Estimates, from a fitted model

For each compound: ML-estimated energy gap [electronvolts]; ML-estimated bulk modulus B [GPa]; ML-estimated Debye temperature [K]
Ca3.92Sr0.08HoB3O10, 6.29 100 500
KFe2S0.9O2.1 [Cmcm], 1.20 48 325
AgBr0.47Cl0.53, 2.75 42 149
Ta2Ni2.88Cu0.12O8, 3.17 190 466
SrY2S4, 3.04 68 316
Cu2GeSe1.95S1.05, 1.16 70 267
SrLi2SnTe4, 1.13 25 167
S0.94PbSe0.06, 0.45 53 189